Predictions of a model fitted to DFT for possibly hypothetical materials.

Calculations on tetragonal Mn₃FeCu₃Pt (space group P4/mmm) with ML-r2SCAN yield a plasma frequency of 4.1 eV.

Calculations on Ta2YWB4 (space group Amm2) with ML-r2SCAN yield a plasma frequency of 3.9 eV.

With ML-r2SCAN, we obtain for monoclinic Ca₆Ni₂Bi₂Pd₂₇ (space group Pm) a plasma frequency of 2.5 eV.

Calculations on cubic La₂InF₂ (space group Pm3̄m) with ML-r2SCAN yield a plasma frequency of 3.4 eV.

With ML-r2SCAN, we obtain for hexagonal La₄Mn₈Cu₃N₉ (space group P6/mmm) a plasma frequency of 1.7 eV.

Calculations on triclinic Ca₉Pd₇P₆ (space group P1̄) with ML-r2SCAN yield a plasma frequency of 1.7 eV.

Calculations on orthorhombic CoInAl₂ (space group Cmcm) with ML-r2SCAN yield a plasma frequency of 3.7 eV.

Calculations on hexagonal TiFe₆Sn₆ (space group P6/mmm) with ML-r2SCAN yield a plasma frequency of 1.9 eV.

Calculations on hexagonal U₇NbV₄₂Si₂₈As (space group P6̄m2) with ML-r2SCAN yield a plasma frequency of 1.5 eV.

With ML-r2SCAN, we obtain for LaTi5In (space group I-4m2) a plasma frequency of 1.9 eV.

Calculations on PbRuZnSn (space group Pmmn) with ML-r2SCAN yield a plasma frequency of 3.7 eV.

With ML-r2SCAN, we obtain for Ti3Ge3H4N2 (space group P4mm) a plasma frequency of 4.4 eV.

Calculations on YCaAu4 (space group P6/mmm) with ML-r2SCAN yield a plasma frequency of 5.4 eV.

Calculations on rhombohedral AgAu₄ZnAl₂ (space group R3̄m) with ML-r2SCAN yield a plasma frequency of 8.1 eV.

With ML-r2SCAN, we obtain for Y3Pd7In2 (space group R-3m) a plasma frequency of 3.5 eV.

With ML-r2SCAN, we obtain for hexagonal Mg₃Pd₂AgZr₃ (space group P6̄2m) a plasma frequency of 3.1 eV.

With ML-r2SCAN, we obtain for orthorhombic Y₂AgMn₆ (space group Cmmm) a plasma frequency of 2.1 eV.

With ML-r2SCAN, we obtain for tetragonal Y₅Al₁₂Si₁₀Ge₃ (space group P4/mmm) a plasma frequency of 4.0 eV.

Calculations on tetragonal Ti₅W (space group P4/mmm) with ML-r2SCAN yield a plasma frequency of 3.7 eV.

Calculations on La2Zr3BeAg2 (space group P4/mmm) with ML-r2SCAN yield a plasma frequency of 3.4 eV.

With ML-r2SCAN+rVV10, we obtain for tetragonal Se₂CoZnSb (space group P4/mmm) a plasma frequency of 2.1 eV.

Calculations on orthorhombic ZrPt₅ (space group Cmmm) with ML-r2SCAN yield a plasma frequency of 4.4 eV.

With ML-r2SCAN, from the Fermi surface, we obtain for LaNi3Cu (space group Imma) a mean plasma frequency of 2.7 eV.

Calculations on Sr4Sc2GaO8 (space group F-43m) with ML-r2SCAN yield a plasma frequency of 1.6 eV.

Calculations on rhombohedral Cu₃Y₄ (space group R3̄m) with ML-r2SCAN, from the Fermi surface yield a mean plasma frequency of 3.2 eV.

Calculations on hexagonal LiAlGe (space group P6̄m2) with ML-r2SCAN yield a plasma energy in r2SCAN of 2.0 eV.

Calculations on Ti2Pt3Ag (space group Pma2) with ML-r2SCAN yield a plasma frequency of 3.6 eV.

With ML-r2SCAN, we obtain for cubic Ti₆Pd₁₆Be₇ (space group Fm3̄m) a plasma frequency of 2.3 eV.

With ML-r2SCAN, we obtain for tetragonal CaRuZnMn₂ (space group P4/mmm) a plasma frequency of 3.1 eV.

With ML-r2SCAN, we obtain for K2V3NiPt18 (space group Cm) a plasma frequency of 2.6 eV.

Calculations on rhombohedral Y₄Cu₂ZrAl (space group R3̄m) with ML-r2SCAN yield a plasma frequency of 2.6 eV.

With ML-r2SCAN, we obtain for rhombohedral Se₆VIn (space group R3̄m) a plasma frequency of 1.8 eV.